Estimates, from a fitted model

ML-estimated elastic stiffness constant C11 [gigapascals]:
AlRhO2 380
K3LaCl6 34
CaCr(CO3)2 200
NiIr4Sb12 200
YbGa3 120
Ba3Zr2O7 250
Sr2AgBr5 48
Mo3Sb6.3Te0.7 180
La0.705Sm0.235O 230
KSi9Co2 210
Lu5Cu2S7 140
Fe0.4Mn0.6 170
HfCd2 150
Cs2MgSi5O12 130
GeIrNi 280
Ta2C0.368N0.552 480